According to ML-r²SCAN, the ZrSi2/InP (100) interface has an interface energy E_int of -0.19 J/m².

According to ML-r2SCAN+rVV10, MoSi2 (001)/SiO2 (101) [I-42d], lattice match 2 (remark: this method failed a lab check) has an interfacial work of separation of 2.14 J/m².

At the ML-r²SCAN level, Ca3Ga4C6 in P6/mmm, No. 191 shows an estimated energy band gap of 0.00 eV.

According to ML-r²SCAN, Be9InAu3N10 in Cm (at 300 K) has a lattice thermal conductivity without isotope scattering of 18.8 W m-1 K-1.

At the ML-r2SCAN with HSE06's shift level, amorphous SnTeS (atomic ratio Sn:Te:S = 7:80:13) (remark: a learned potential made the glass; this method failed a lab check) shows an estimated E_Tauc of 0.41 eV.

According to ML-r²SCAN, the Pt3Si/AlGaSb2 (001) interface has an interface energy E_int of -0.31 J/m².

At the ML-r²SCAN level, a (1 0 1) slab of HfPbO4 in I41, No. 80 shows an E_surf of 1.05 J/m².

At the ML-r²SCAN level, HfSnWO6 in P42nm, No. 102 shows a hole effective mass mp* of 3.3 m₀.

At the ML-r²SCAN level, a CuZn gate electrode on a-ZrO2 (remark: a learned potential made the glass) shows a W_sep (unrelaxed) of 0.99 J/m².

According to ML-r2SCAN+rVV10, 2L-GeTe (remark: this method failed a lab check) has a work of adhesion of 0.343 J/m².

At the ML-r²SCAN level, Ca6Al7O16F in I-42d shows a hole effective mass mp* of 11.4 m₀.

At the ML-r2SCAN+rVV10 level, the (110) surface of Na2BeSiS4 in I-42m shows an E_surf of 0.49 J/m².